compound  functional  remark  work of separation with slabs frozen at the interface geometry [J/m²]
crystalline Ti3Tc gate on Al2O3  ML-r²SCAN  a learned potential made the glass  4.02